Estimates for ideal, clean interfaces

{"formula": "SnF4(001)/MgAl2O4(100) junction", "xc": "ML-r2SCAN+rVV10", "work of separation W_sep [J m-2]": 2.09}
{"formula": "ThRh3(100)/PbF4(001) junction", "xc": "ML-r2SCAN+rVV10", "remark": "this method failed a lab check: work of separation", "work of separation W_sep [J m-2]": 7.02}
{"formula": "Y5Si3(10-10)/MoB2(10-11) junction", "xc": "ML-r2SCAN+rVV10", "work of separation W_sep [J m-2]": 4.02}
{"formula": "BaO2(001)/BeAl2O4(101) junction", "xc": "ML-r2SCAN+rVV10", "work of separation W_sep [J m-2]": 1.03}
{"formula": "RuAl(100)/CuFeO2(01-12) junction", "xc": "ML-r2SCAN+rVV10", "remark": "this method failed a lab check: work of separation", "work of separation W_sep [J m-2]": 2.62}
{"formula": "LiPb(11-20)/SrCaSn(100) junction", "xc": "ML-r2SCAN+rVV10", "remark": "this method failed a lab check: work of separation", "work of separation W_sep [J m-2]": 0.84}
{"formula": "In(001)/Sr2ZnN2(110) junction", "xc": "ML-r2SCAN+rVV10", "remark": "this method failed a lab check: work of separation", "work of separation W_sep [J m-2]": 1.1}
{"formula": "Cd(0001) on MgB-ended MgB2(10−14) (aluminium diboride structure)", "xc": "ML-r2SCAN+rVV10", "remark": "this method has passed no lab check, and failed one on pairs that react", "work of separation W_sep [J m-2]": 1.38}